Estimates from a network trained on simulations for real and hypothetical materials:

Mg2Ag3Sn8 [C2/m] / ML-r2SCAN / plasma frequency: 4.47 eV
Ge₈In₂Sb [P4/mmm] / ML-r2SCAN / plasma frequency: 4.30 eV
Zr-Nb-Co compound ZrNbCo [Imma] / ML-r2SCAN / plasma frequency: 3.39 eV
barium silver germanide (Ba₂Ag₃Ge) [Pmm2] / ML-r2SCAN / plasma frequency: 3.02 eV
Ba₇Sc₇Ga₁₄Cu₇Ir₈Rh [P4/nmm] / ML-r2SCAN / plasma frequency: 2.66 eV
Zr-Co-Ga compound ZrCoGa₃ [Pm-3m] / ML-r2SCAN, from the Fermi surface / average plasma frequency: 2.53 eV
Sr2Sb3 [Pnna] / ML-r2SCAN+rVV10 / plasma frequency: 2.64 eV
FeSi2 [P6/mmm] / ML-r2SCAN, from the Fermi surface / average plasma frequency: 3.64 eV
Hf₃SiNi₅Ru₂Au [I-4m2] / ML-r2SCAN / plasma frequency: 2.72 eV
Y-Ti-Co-Rh compound YTi₁₆Co₃Rh₄ [P4/mmm] / ML-r2SCAN / plasma frequency: 2.62 eV
Sc-Ca-K compound ScCa₆K₂ [C2/m] / ML-r2SCAN / plasma frequency: 2.44 eV
hafnium zirconium nitride (HfZr₂N) [Amm2] / ML-r2SCAN / plasma frequency: 3.34 eV
Y-Sc-Mn-Cu compound YSc₂MnCu₆ [C2/m] / ML-r2SCAN / plasma frequency: 2.77 eV
scandium indium germanide (Sc₂InGe) [P2₁/m] / ML-r2SCAN / plasma frequency: 3.41 eV
Mo3SiC2 [P63/mmc] / an ML model of the bands' velocities (r2SCAN, with PBEsol's spin-orbit correction) / plasma energy ħω_p (r2SCAN): 4.66 eV
Y-Mg-Au-In compound YMg₂Au₄In [P4/mmm] / ML-r2SCAN / plasma frequency: 6.37 eV